Estimated by a model fitted to DFT

monoclinic HfO2 (P21/c), vacancy of Hf next to interstitial K by surrogate HSE (remark: shallow levels aren't counted) → transition level above valence band (+2/+1) 0.31 eV
3C-silicon carbide (F-43m), Cl replacing C next to Pd replacing C by surrogate HSE (remark: shallow levels aren't counted) → transition level above valence band (+2/+1) 0.8 eV
ordered Hf0.5Zr0.5O2 (Pc), Mg replacing Zr next to Ti replacing Hf, atomically ordered alloy by ML-estimated HSE (remark: shallow levels aren't counted) → transition level above valence band (0/-2) 1.18 eV